{"formula": "BaFe(SO4)2", "sg": "P-1", "case": "at 300 K", "xc": "ML-r2SCAN+U", "% of heat-carrying phonon scattering from 4ph processes": 16.9}
{"formula": "Ba3SrTe4", "sg": "P63mc", "case": "at 300 K", "xc": "ML-r2SCAN+rVV10", "% of heat-carrying phonon scattering from 4ph processes": 12.2}
{"formula": "zirconium selenite", "sg": "P-62c", "case": "at a temperature of 300 K", "xc": "ML-DFT (r2SCAN)", "% of heat-carrying phonon scattering from 4ph processes": 36.9}
{"formula": "STO", "sg": "P21/m", "case": "at a temperature of 300 K", "xc": "ML-r2SCAN+U", "% of heat-carrying phonon scattering from 4ph processes": 9.3}
{"formula": "CsEuAsS3", "sg": "P21/c", "case": "at 300 K", "xc": "ML-r2SCAN+rVV10", "% of heat-carrying phonon scattering from 4ph processes": 15.4}
{"formula": "magnesium peroxide", "sg": "P63mc", "case": "at a temperature of 300 K", "xc": "ML-r2SCAN+U+rVV10", "% of heat-carrying phonon scattering from 4ph processes": 8.1}
{"formula": "LiAl5Te8", "sg": "Ama2", "case": "at a temperature of 300 K", "xc": "ML-r2SCAN+rVV10", "% of heat-carrying phonon scattering from 4ph processes": 13.4}
{"formula": "La2Hf4O11", "sg": "C2/c", "case": "at a temperature of 300 K", "xc": "ML-DFT (r2SCAN)", "% of heat-carrying phonon scattering from 4ph processes": 4.40}
{"formula": "Ba4PdTi2O10", "sg": "Cmce", "case": "at a temperature of 300 K", "xc": "ML-DFT (r2SCAN)", "% of heat-carrying phonon scattering from 4ph processes": 12.9}
{"formula": "Ba7Ca7Mg2O16", "sg": "I4mm", "case": "at a temperature of 300 K", "xc": "ML-DFT (r2SCAN)", "% of heat-carrying phonon scattering from 4ph processes": 14.3}
{"formula": "strontium aluminate", "sg": "Fd-3m", "case": "at a temperature of 300 K", "xc": "ML-DFT (r2SCAN)", "% of heat-carrying phonon scattering from 4ph processes": 6.6}
{"formula": "manganese antimonate", "sg": "P321", "case": "at a temperature of 300 K", "xc": "ML-r2SCAN+U", "% of heat-carrying phonon scattering from 4ph processes": 3.39}